ML-r2SCAN+rVV10 predicts that the orthorhombic Cu<sub>2</sub>ZnSiS<sub>4</sub> (010)/3C-Ag (110) interface (remark: this method failed a lab check) has a work of separation of 0.89 J/m². ML-r2SCAN+rVV10 predicts that the cubic PrB<sub>6</sub> (111)/hexagonal BN (0001) interface (remark: this method failed a lab check) has a work of separation of 0.38 J/m².